Formula & Space group & Theory & Result \\
\hline
WPt5 & Pmmn & ML-DFT-r2SCAN & largest intraband plasma frequency 4.6 eV \\
Ir₂WIn & No. 123 & ML-DFT-r2SCAN & predicted band gap including spin-orbit coupling 0.0 eV \\
GdZnSn & No. 65 & ML-DFT-r2SCAN & elastic tensor component C13 44 GPa \\
Ga₇Fe₆ & No. 166 & ML-DFT-r2SCAN & volume magnetization μ0M 0.84 T \\